Predictions of a model fitted to DFT for known or invented materials.

Formula, Space group, Case, Functional, Remark, Result
monoclinic PtNi2Si6, No. 15, -, ML-DFT-r2SCAN, -, predicted band gap E_g 0.00 eV
tetragonal Mg3BN3, No. 123, nitrogen on the boron site (N(B)), ML-DFT-HSE06, further charges may be stable, (-/0) acceptor level above the valence band 1.09 eV
orthorhombic Tm3DyTeO8, No. 51, -, ML-DFT-r2SCAN, without LO-TO splitting, highest phonon wavenumber at q = 0 (without LO–TO splitting) 717 cm^-1
orthorhombic PtMg, No. 19, -, ML-DFT-r2SCAN, -, ω_p 4.23 eV
1L tin monoxide on an indium(101) electrode, -, -, ML-r2SCAN+rVV10, -, work of adhesion W_adh for rigid separation 0.37 J m⁻²
rhombohedral RbTmS2(10-11)/cubic barium sulfide (100), -, -, ML-r2SCAN+rVV10 with HSE06 band edges, 4f levels left out, VBO (RbTmS2 relative to BaS) -0.51 eV
TiSn2O6, C2/c, -, ML-DFT-r2SCAN, without LO-TO splitting, highest phonon wavenumber at q = 0 (without LO–TO splitting) 821 cm^-1
(20-1) monoclinic Zr4C surface, No. 12, -, an ML model of the study of adsorption in HSE06+D4 (starting from r2SCAN's structures), -, adsorption energy ΔE_H calculated with HSE06+D4 -1.48 eV